Output of a DFT surrogate for materials that may not exist (not first-principles results)

We ran ML-HSE06 with spin–orbit coupling on the Si₀.₇₅Ge₀.₂₅/Si heterojunction on Si₀.₆₂₅Ge₀.₃₇₅(001) (remark: this method failed a lab check) and found that its valence band step from Si to Si₀.₇₅Ge₀.₂₅ is 0.1 eV.
We ran ML-HSE06 with spin–orbit coupling on the In₀.₅Ga₀.₅As₀.₅₆₂₅P₀.₄₃₇₅/In₀.₁₂₅Ga₀.₈₇₅As heterojunction on GaAs(001) (remark: this method failed a lab check) and found that its valence band step from In₀.₁₂₅Ga₀.₈₇₅As to In₀.₅Ga₀.₅As₀.₅₆₂₅P₀.₄₃₇₅ is -0.1 eV.
When the GaAs/AlAs₀.₃₇₅P₀.₆₂₅ heterojunction on Al₀.₄₃₇₅Ga₀.₅₆₂₅As(001) is calculated with ML-HSE06 with spin–orbit coupling (remark: this method failed a lab check), the valence band step from AlAs₀.₃₇₅P₀.₆₂₅ to GaAs is 0.8 eV.
When Zn0.375Cd0.625Se/Hg0.25Cd0.25Mg0.5S0.4375Se0.5625 on InP(001) is calculated with ML-HSE06 with spin–orbit coupling (remark: this method failed a lab check), the valence band step from Hg₀.₂₅Cd₀.₂₅Mg₀.₅S₀.₄₃₇₅Se₀.₅₆₂₅ to Zn₀.₃₇₅Cd₀.₆₂₅Se is 0.4 eV.
When Al0.25Ga0.75N/In0.125Ga0.875N on GaN(0001) is calculated with ML-HSE06 with spin–orbit coupling (remark: this method failed a lab check), the valence band step from In₀.₁₂₅Ga₀.₈₇₅N to Al₀.₂₅Ga₀.₇₅N is -0.3 eV.
We ran ML-HSE06 with spin–orbit coupling on In0.375Ga0.625As/Al0.1875Ga0.8125P on GaAs(110) (remark: this method failed a lab check) and found that its valence band step from Al₀.₁₈₇₅Ga₀.₈₁₂₅P to In₀.₃₇₅Ga₀.₆₂₅As is 0.6 eV.
We ran ML-HSE06 with spin–orbit coupling on the In₀.₉₃₇₅Al₀.₀₆₂₅As₀.₈₇₅Sb₀.₁₂₅/In₀.₂₅Al₀.₁₈₇₅Ga₀.₅₆₂₅Sb heterojunction on AlAs₀.₅₆₂₅Sb₀.₄₃₇₅(001) (remark: this method failed a lab check) and found that its valence band step from In₀.₂₅Al₀.₁₈₇₅Ga₀.₅₆₂₅Sb to In₀.₉₃₇₅Al₀.₀₆₂₅As₀.₈₇₅Sb₀.₁₂₅ is -0.6 eV.
We ran ML-HSE06 with spin–orbit coupling on the GaAs₀.₇₅Sb₀.₂₅/In₀.₄₃₇₅Ga₀.₅₆₂₅As₀.₈₁₂₅P₀.₁₈₇₅ heterojunction on InP(001) (remark: this method failed a lab check) and found that its valence band step from In₀.₄₃₇₅Ga₀.₅₆₂₅As₀.₈₁₂₅P₀.₁₈₇₅ to GaAs₀.₇₅Sb₀.₂₅ is 0.3 eV.
We ran ML-HSE06 with spin–orbit coupling on the Al₀.₁₈₇₅Ga₀.₈₁₂₅P₀.₆₈₇₅Sb₀.₃₁₂₅/Si₀.₄₆₈₇₅Ge₀.₅₃₁₂₅ heterojunction on GaAs(001) (remark: this method failed a lab check) and found that its valence band step from Si₀.₄₆₈₇₅Ge₀.₅₃₁₂₅ to Al₀.₁₈₇₅Ga₀.₈₁₂₅P₀.₆₈₇₅Sb₀.₃₁₂₅ is -0.1 eV.
When the In₀.₃₁₂₅Ga₀.₆₈₇₅As/In₀.₄₃₇₅Ga₀.₅₆₂₅P heterojunction on InP(001) is calculated with ML-HSE06 with spin–orbit coupling (remark: this method failed a lab check), the valence band step from In₀.₄₃₇₅Ga₀.₅₆₂₅P to In₀.₃₁₂₅Ga₀.₆₈₇₅As is 0.3 eV.
We ran ML-HSE06 with spin–orbit coupling on the Hg₀.₆₂₅Zn₀.₃₇₅Se₀.₁₂₅Te₀.₈₇₅/Zn₀.₆₂₅Cd₀.₃₇₅S₀.₃₇₅Se₀.₆₂₅ heterojunction on Zn₀.₄₃₇₅Cd₀.₅₆₂₅Te(001) (remark: this method failed a lab check) and found that its valence band step from Zn₀.₆₂₅Cd₀.₃₇₅S₀.₃₇₅Se₀.₆₂₅ to Hg₀.₆₂₅Zn₀.₃₇₅Se₀.₁₂₅Te₀.₈₇₅ is 0.7 eV.
When InAs0.375P0.625/In0.625Al0.375Sb on InP(001) is calculated with ML-HSE06 with spin–orbit coupling (remark: this method failed a lab check), the valence band step from In₀.₆₂₅Al₀.₃₇₅Sb to InAs₀.₃₇₅P₀.₆₂₅ is -1.1 eV.
When the In₀.₈₁₂₅Ga₀.₁₈₇₅As/Al₀.₁₈₇₅Ga₀.₈₁₂₅As₀.₃₁₂₅Sb₀.₆₈₇₅ heterojunction on InP(110) is calculated with ML-HSE06 with spin–orbit coupling (remark: this method failed a lab check), the valence band step from Al₀.₁₈₇₅Ga₀.₈₁₂₅As₀.₃₁₂₅Sb₀.₆₈₇₅ to In₀.₈₁₂₅Ga₀.₁₈₇₅As is -0.4 eV.
When the Hg₀.₀₆₂₅Zn₀.₉₃₇₅Se₀.₁₈₇₅Te₀.₈₁₂₅/MgS heterojunction on InP(001) is calculated with ML-HSE06 with spin–orbit coupling (remark: this method failed a lab check), the valence band step from MgS to Hg₀.₀₆₂₅Zn₀.₉₃₇₅Se₀.₁₈₇₅Te₀.₈₁₂₅ is 2.3 eV.
We ran ML-HSE06 with spin–orbit coupling on the GaAs₀.₅P₀.₅/Cd₀.₂₅Mg₀.₇₅S heterojunction on GaAs₀.₃₇₅P₀.₆₂₅(110) (remark: this method failed a lab check) and found that its valence band step from Cd₀.₂₅Mg₀.₇₅S to GaAs₀.₅P₀.₅ is 2.0 eV.
We ran ML-HSE06 with spin–orbit coupling on the GaAs/In₀.₃₇₅Ga₀.₆₂₅P heterojunction on AlAs₀.₇₅Sb₀.₂₅(001) (remark: this method failed a lab check) and found that its valence band step from In₀.₃₇₅Ga₀.₆₂₅P to GaAs is 0.4 eV.
We ran ML-HSE06 with spin–orbit coupling on the In₀.₁₂₅Ga₀.₈₇₅N/Al₀.₅₆₂₅Ga₀.₄₃₇₅N heterojunction on Al₀.₁₈₇₅Ga₀.₈₁₂₅N(0001) (remark: this method failed a lab check) and found that its valence band step from Al₀.₅₆₂₅Ga₀.₄₃₇₅N to In₀.₁₂₅Ga₀.₈₇₅N is 0.6 eV.
We ran ML-HSE06 with spin–orbit coupling on GaAs0.3125Sb0.6875/Hg0.1875Cd0.8125S0.6875Se0.3125 on InP(110) (remark: this method failed a lab check) and found that its valence band step from Hg₀.₁₈₇₅Cd₀.₈₁₂₅S₀.₆₈₇₅Se₀.₃₁₂₅ to GaAs₀.₃₁₂₅Sb₀.₆₈₇₅ is 1.5 eV.
When Al0.75Ga0.25As/Hg0.5Zn0.5S on GaAs(001) is calculated with ML-HSE06 with spin–orbit coupling (remark: this method failed a lab check), the valence band step from Hg₀.₅Zn₀.₅S to Al₀.₇₅Ga₀.₂₅As is 0.7 eV.
When Al0.1875Ga0.8125Sb/In0.875Ga0.125As0.5625Sb0.4375 on Al0.6875Ga0.3125Sb(001) is calculated with ML-HSE06 with spin–orbit coupling (remark: this method failed a lab check), the valence band step from In₀.₈₇₅Ga₀.₁₂₅As₀.₅₆₂₅Sb₀.₄₃₇₅ to Al₀.₁₈₇₅Ga₀.₈₁₂₅Sb is 0.1 eV.
We ran ML-HSE06 with spin–orbit coupling on the GaAs/In₀.₁₈₇₅Al₀.₀₆₂₅Ga₀.₇₅As heterojunction on In₀.₂₅Ga₀.₇₅As(001) (remark: this method failed a lab check) and found that its valence band step from In₀.₁₈₇₅Al₀.₀₆₂₅Ga₀.₇₅As to GaAs is 0.1 eV.
We ran ML-HSE06 with spin–orbit coupling on the GaAs₀.₅Sb₀.₅/InP heterojunction on In₀.₃₇₅Al₀.₆₂₅As(001) (remark: this method failed a lab check) and found that its valence band step from InP to GaAs₀.₅Sb₀.₅ is 0.8 eV.
We ran ML-HSE06 with spin–orbit coupling on In0.375Ga0.625As0.5P0.5/Si0.25Ge0.75 on Ge(001) (remark: this method failed a lab check) and found that its valence band step from Si₀.₂₅Ge₀.₇₅ to In₀.₃₇₅Ga₀.₆₂₅As₀.₅P₀.₅ is -0.5 eV.
When In0.375Ga0.625As0.75P0.25/AlP on Zn0.625Cd0.375Se(001) is calculated with ML-HSE06 with spin–orbit coupling (remark: this method failed a lab check), the valence band step from AlP to In₀.₃₇₅Ga₀.₆₂₅As₀.₇₅P₀.₂₅ is 0.7 eV.
When Zn0.1875Mg0.8125S/In0.1875Al0.8125As on GaAs(110) is calculated with ML-HSE06 with spin–orbit coupling (remark: this method failed a lab check), the valence band step from In₀.₁₈₇₅Al₀.₈₁₂₅As to Zn₀.₁₈₇₅Mg₀.₈₁₂₅S is -2.2 eV.
We ran ML-HSE06 with spin–orbit coupling on the In₀.₁₈₇₅Al₀.₆₂₅Ga₀.₁₈₇₅N/Al₀.₇₅Ga₀.₂₅N heterojunction on GaN(0001) (remark: this method failed a lab check) and found that its valence band step from Al₀.₇₅Ga₀.₂₅N to In₀.₁₈₇₅Al₀.₆₂₅Ga₀.₁₈₇₅N is 0.2 eV.
When In0.375Ga0.625As/Al0.25Ga0.75As on In0.25Al0.75As(001) is calculated with ML-HSE06 with spin–orbit coupling (remark: this method failed a lab check), the valence band step from Al₀.₂₅Ga₀.₇₅As to In₀.₃₇₅Ga₀.₆₂₅As is 0.1 eV.
We ran ML-HSE06 with spin–orbit coupling on the InP/Al₀.₃₁₂₅Ga₀.₆₈₇₅As₀.₃₇₅Sb₀.₆₂₅ heterojunction on In₀.₂₅Al₀.₇₅Sb(001) (remark: this method failed a lab check) and found that its valence band step from Al₀.₃₁₂₅Ga₀.₆₈₇₅As₀.₃₇₅Sb₀.₆₂₅ to InP is -0.6 eV.
We ran ML-HSE06 with spin–orbit coupling on InP/In0.6875Al0.0625Ga0.25As on In0.8125Al0.1875As(001) (remark: this method failed a lab check) and found that its valence band step from In₀.₆₈₇₅Al₀.₀₆₂₅Ga₀.₂₅As to InP is -0.3 eV.
When the In₀.₈₇₅Al₀.₁₂₅P₀.₂₅Sb₀.₇₅/Hg₀.₃₇₅Mg₀.₆₂₅Se heterojunction on ZnTe(001) is calculated with ML-HSE06 with spin–orbit coupling (remark: this method failed a lab check), the valence band step from Hg₀.₃₇₅Mg₀.₆₂₅Se to In₀.₈₇₅Al₀.₁₂₅P₀.₂₅Sb₀.₇₅ is 1.5 eV.
We ran ML-HSE06 with spin–orbit coupling on the Zn₀.₀₆₂₅Cd₀.₉₃₇₅Te/Zn₀.₁₈₇₅Cd₀.₂₅Mg₀.₅₆₂₅Te heterojunction on CdTe(001) (remark: this method failed a lab check) and found that its valence band step from Zn₀.₁₈₇₅Cd₀.₂₅Mg₀.₅₆₂₅Te to Zn₀.₀₆₂₅Cd₀.₉₃₇₅Te is 0.3 eV.
We ran ML-HSE06 with spin–orbit coupling on the In₀.₅Ga₀.₅As₀.₀₆₂₅Sb₀.₉₃₇₅/In₀.₂₅Al₀.₇₅Sb heterojunction on GaSb(001) (remark: this method failed a lab check) and found that its valence band step from In₀.₂₅Al₀.₇₅Sb to In₀.₅Ga₀.₅As₀.₀₆₂₅Sb₀.₉₃₇₅ is 0.4 eV.